Estimated by a model fitted to DFT

orthorhombic ZrGe(001) deposited on cubic ZnTe(110) | ML-estimated r2SCAN+rVV10 (remark: this method failed a lab check: work of separation) | work of separation W_sep: 0.8 J/m2
hexagonal Zn(0001) deposited on tetragonal Sr₄P₂O(001) | ML-estimated r2SCAN+rVV10 (remark: this method failed a lab check: work of separation) | work of separation W_sep: 1.1 J/m2